# Machine-learning estimates for possibly hypothetical materials

At the ML-r2SCAN+rVV10 and r2SCAN level, ZrGeS3Se [Cmc21] shows a largest shear thickness coupling k2 of 0.8 %.

At the ML-r2SCAN and HSE06 level, magnesium tantalum oxide (Mg3Ta4O12) [P1] shows a largest shear thickness coupling k2 of 4.9 %.

At the ML-DFT-r2SCAN level, Rb4CdV5O15Cl [P4] shows a largest shear thickness coupling k2 of 9.8 %.

According to ML-DFT-r2SCAN, Li3SbSe4 [I-43m] has a largest shear thickness coupling k2 of 18.1 %.

According to ML-r2SCAN+rVV10 and r2SCAN, magnesium beryllium telluride (Mg3BeTe4) [I-42m] has a largest shear thickness coupling k2 of 0.5 %.

According to ML-r2SCAN+rVV10 and r2SCAN, MgInAlTeSe3 [P1] has a largest shear thickness coupling k2 of 2.4 %.

At the ML-DFT-r2SCAN level, BaYGe4N7 [P63mc] shows a largest shear thickness coupling k2 of 0.4 %.

According to ML-r2SCAN+rVV10 and r2SCAN, Ag2CdGeS2Se2 [C2] has a largest shear thickness coupling k2 of 5.5 %.

According to ML-r2SCAN+rVV10 and r2SCAN, Mg2GeTe4 [I-42m] has a largest shear thickness coupling k2 of 1.0 %.

According to ML-r2SCAN and PBEsol+U, calcium beryllium arsenide (Ca2BeAs2) [Cmc21] has a largest shear thickness coupling k2 of 5.6 %.

At the ML-DFT-r2SCAN level, BAl7N8 [Cm] shows a largest shear thickness coupling k2 of 6.0 %.

According to ML-r2SCAN+rVV10 and HSE06, Mg4MnTe4O [I-4] has a largest shear thickness coupling k2 of 2.2 %.

At the ML-r2SCAN+U and HSE06 level, CrSb2O5Cl [Pmn21] shows a largest shear thickness coupling k2 of 3.1 %.

At the ML-r2SCAN+rVV10 and r2SCAN level, gold molybdenum selenide (Au2MoSe4) [I-42m] shows a largest shear thickness coupling k2 of 0.6 %.

According to ML-r2SCAN+U and HSE06, CaNiO2 [P-421m] has a largest shear thickness coupling k2 of 4.5 %.

At the ML-r2SCAN+rVV10 and r2SCAN level, LiSnPS [Pca21] shows a largest shear thickness coupling k2 of 2.4 %.

According to ML-r2SCAN+rVV10 and r2SCAN, Li(NH3)2NH2 [C2221] has a largest shear thickness coupling k2 of 0.4 %.

At the ML-DFT-r2SCAN level, Ca3HfB2O9 [P-421m] shows a largest shear thickness coupling k2 of 3.9 %.

According to ML-r2SCAN+rVV10 and r2SCAN, Ge2TeSe [Pmc21] has a largest shear thickness coupling k2 of 35.6 %.

At the ML-r2SCAN+U and HSE06 level, chromium hafnium tantalum oxide (CrHfTaO6) [P42nm] shows a largest shear thickness coupling k2 of 0.4 %.

According to ML-DFT-r2SCAN, Fr4CdNb5O15Cl [P4] has a largest shear thickness coupling k2 of 16.6 %.

At the ML-r2SCAN+rVV10 and r2SCAN level, Y2TeSe2 [I41md] shows a largest shear thickness coupling k2 of 0.6 %.

According to ML-DFT-r2SCAN, CdBeSi2As4 [Cc] has a largest shear thickness coupling k2 of 0.1 %.

At the ML-DFT-r2SCAN level, RbH2PO4 [Fdd2] shows a largest shear thickness coupling k2 of 0.2 %.